# Machine-learning estimates for possibly hypothetical materials

Q: What does ML-r2SCAN+rVV10 give for Na2CaUTe4 (P2/m, #10)?
A: The electron effective mass for density of states calculations is 4 m_e.

Q: What does ML-r2SCAN+U+rVV10 give for Cd3Br4Cl2 (Pc, #7)?
A: The electron effective mass for density of states calculations is 0.3 m_e.

Q: What does ML-r2SCAN+rVV10 give for Rb3LaBi2S6 (C2/m)?
A: The electron effective mass for density of states calculations is 0.8 m_e.

Q: What does ML-r2SCAN+rVV10 give for Sr3In2As2P2 (P21, #4)?
A: The electron effective mass for density of states calculations is 0.16 m_e.

Task: estimate the ML-r²SCAN result for CdMnSeS (R3m, #160).
Answer: electron effective mass for density of states calculations 0.23 m_e

Task: estimate the ML-r2SCAN+rVV10 result for AgH17C18S4N4 (P-1).
Answer: electron effective mass for density of states calculations 7 m_e

Q: What does ML-r2SCAN+rVV10 give for Y10H14P8O2 (P-1, #2)?
A: The electron effective mass for density of states calculations is 1.0 m_e.

Q: What does ML-r²SCAN give for SrPtO3 (Cmcm, #63)?
A: The electron effective mass for density of states calculations is 4 m_e.

Task: estimate the ML-r²SCAN result for Cs3Zn2F7 (I4/mmm, #139).
Answer: electron effective mass for density of states calculations 0.5 m_e

Task: estimate the ML-r2SCAN+rVV10 result for RbSr2Ca2In5S12 (P-1).
Answer: electron effective mass for density of states calculations 0.3 m_e

Task: estimate the ML-r2SCAN+rVV10 result for Rb5H3Cl2 (C2/m).
Answer: electron effective mass for density of states calculations 0.9 m_e

Q: What does ML-r²SCAN give for ordered Mg0.125Cd0.875BeO2 (I-4, #82)?
A: The electron effective mass for density of states calculations is 0.4 m_e.